Estimated by a model fitted to DFT

At the ML-predicted DFT-HSE06 level, La on Hf's site next to interstitial Cr in HfO2 (Pca21) (remark: shallow levels aren't counted) shows a (0/-) thermodynamic transition level above the valence band edge of 3.99 eV.

According to ML-DFT-HSE06, Nb on Ga's site next to Re on Ga's site in wurtzite GaN (P63mc) (remark: shallow levels aren't counted) has a (4+/3+) thermodynamic transition level above the valence band edge of 0.6 eV.

According to ML-DFT-HSE06, Zn_Al–Fe_Al in α-Al2O3 (R-3c) (remark: shallow levels aren't counted) has a (0/-) thermodynamic transition level above the valence band edge of 1.67 eV.

According to estimated DFT-HSE06, F_i–Cr_C in 4H-SiC (remark: shallow levels aren't counted) has a (+/0) thermodynamic transition level above the valence band edge of 1.5 eV.